According to ML-HSE06, niobium replacing zirconium (NbZr) in monoclinic ZrF₄ [P2₁/c] (remark: further charges may be stable) has a (+1/0) defect level above the top of the valence band of 5.1 eV.

According to ML-HSEsol, monoclinic ordered BeTe₀.₅S₀.₅ [Cm] has an ion-clamped dielectric constant of 5.9.

At the ML-r²SCAN level, glassy Al₀.₃₈Si₀.₂₇La₀.₂₄Ca₀.₁₁O₀.₅₂₉N₀.₇₀₁ (remark: a learned potential made the glass) shows a zero-frequency dielectric constant of 15.

According to ML-PBEsol, triclinic Zn₄Bi₄B₁₀TeO₂₆ [P1̄] has a bulk modulus of 96 GPa.

At the ML-r2SCAN+rVV10 level, tetragonal FrGePSeS₆ [P4/nmm] shows a rigidity modulus of 6 GPa.

At the ML-r2SCAN+rVV10 with HSE06 band edges level, cubic ZrN(100) on monoclinic BiVO₄(010) (remark: this method failed a lab check) shows an n-type Schottky barrier of 0.2 eV.

At the ML-r²SCAN level, monoclinic Na₁₂CaCd₂Ga₂Ge₄Se₁₈ [C2] shows an optical dielectric constant calculated with r2SCAN of 5.3.

At the ML-r2SCAN+rVV10 level, amorphous Si59Ca32Sc9 oxide (remark: a learned potential made the glass) shows a volumetric mass density of 2.7 g/cc.